Predictions of a model fitted to DFT (not first-principles results):

crystal; symmetry; case; method; remark; result
α-In2Se3 monolayer (tetrahedral In down)/NiTe2; -; -; ML-r²SCAN+rVV10 with HSE06 band edges; this method failed a lab check; φ_Bn 0.60 eV
DyP5; P21/m; -; ML-DFT-r2SCAN; 4f levels left out; predicted energy gap 0.31 eV
amorphous Si20Ga8Se72; -; -; an ML model of a learned potential; -; dens. 3.54 g cm⁻³
a-Sc0.7Si0.3O1.65 on a WS2 monolayer substrate; -; -; ML-r²SCAN with hybrid band edges; "a learned potential made the glass; this method failed a lab check"; electron injection barrier 2.27 eV
HfNCl; P4/nmm; -; ML-DFT-r2SCAN; -; ion-clamped dielectric constant (r²SCAN) 5.13
NiB–Si(111) interface, with segregated Ge; -; -; ML-r²SCAN with HSE06 band edges; this method failed a lab check; φ_Bn 0.55 eV
crystalline ZrNb on an a-Al2O3 substrate; -; -; ML-DFT-r2SCAN; a learned potential made the glass; ideal work of separation with unrelaxed surfaces 3.66 J/m^2
Ta3PdCu; I4mm; -; ML-DFT-r2SCAN; -; predicted energy gap 0.00 eV
α-In2Se3 monolayer (octahedral In down)/TiS2; -; -; ML-r²SCAN+rVV10; -; work of separation without relaxation 0.25 J/m^2
monolayer WSe2 on Re(10-10); -; -; ML-r²SCAN+rVV10 with HSE06 band edges; this method failed a lab check; φ_Bn 0.75 eV
Os(0001) on TiO2(101) (rutile structure); -; -; ML-r²SCAN+rVV10; this method failed a lab check; work of separation 1.67 J/m^2
Pt2TiAl; Fm-3m; (311) surface; ML-DFT-r2SCAN; -; E_vac − E_F 4.29 eV
Rb3Tl21F40; Pnma; -; ML-DFT-r2SCAN; -; hole effective mass 7.3 m0
junction between Sn0.90625Ge0.09375 and Si0.25Ge0.75 grown on Si0.5Ge0.5(001); -; -; ML-HSE06+SOC; this method failed a lab check; conduction band offset E_c(second layer) − E_c(first layer) 0.15 eV
Rh(001)/tungsten carbide-structured MoC(10−10) stack; -; -; ML-r²SCAN+rVV10; this method failed a lab check; work of separation 5.49 J/m^2
LiGaTe2; P3m1; (11-20) face; ML-RPBE; -; RPBE-calculated sulfur adsorption energy ΔE_S* 0.12 eV
Im-3m W(111) on Fm-3m NaH(100); -; -; ML-r²SCAN+rVV10 with HSE06 band edges; this method failed a lab check; φ_Bn 0.97 eV
ScP5O14; Pnma; -; ML-DFT-r2SCAN; -; rigidity modulus 34.4 GPa
Sn3Ta on an a-Al2O3 substrate, interfacial oxygen 2 nm⁻²; -; -; ML-DFT-r2SCAN; "a learned potential made the glass; this method failed a lab check"; effective work function 4.52 eV
PtTe2 monolayer/Pd(100); -; -; ML-r²SCAN+rVV10 with HSE06 band edges; this method failed a lab check; φ_Bn 1.01 eV
HgPd2Cu2O7; P-1; -; ML-DFT-HSE06; without LO-TO splitting; highest optical phonon frequency at Γ 666 cm^-1
Ga2Ir3Se4; P21/c; -; ML-DFT-r2SCAN; -; ion-clamped dielectric constant (r²SCAN) 18.0
Nb4SbC3; P63/mmc; neutral V_{C} defect, C-rich chemical potentials; ML-DFT-r2SCAN; -; formation enthalpy 0.52 eV
ScRh–AlN(10-10) interface; -; -; ML-DFT-r2SCAN; -; interfacial energy γ 1.79 J/m^2